Estimates, from a fitted model

# ML-estimated highest phonon frequency [cm⁻¹]; ML-estimated enthalpy of formation [eV/atom]; ML-estimated volume per atom [Å^3]; ML-estimated incompressibility [GPa]
Cu₂SrGeO₄ (Pmn2₁, no. 31): 778, -1.77, 13.3, 83
Al₂GeS: 415, -0.56, 22, 70
In5C3N: 848, 0.38, 16.3, 102
Er₀.₀₄Lu₀.₉₆VO₄: 901, -3.15, 12.9, 145
PrCdW₂O₈: 892, -2.51, 13.4, 117
Cu₂Si: 339, -0.06, 12.8, 134
Ba₄Ge₂₃: 223, -0.26, 23, 54
HoAuO₃: 664, -2.10, 13.3, 144
PrGa6: 257, -0.38, 19.9, 70
Mg2As1.51P0.49O7: 1123, -2.36, 11.6, 107
Cs₂PbBr₆: 191, -1.37, 36, 11.2
TbMg₂SI₅: 327, -1.54, 33, 20.6
Cs₁₁Ga₃AgBiF₂₄: 530, -2.85, 21, 29.3
Mg₂MnO₄: 679, -2.63, 10.3, 153
Cu0.3Ge0.7PdP2O7: 1211, -1.95, 12.8, 57
Nd₀.₄Eu₁.₆Sn₂O₇: 730, -2.79, 13.0, 182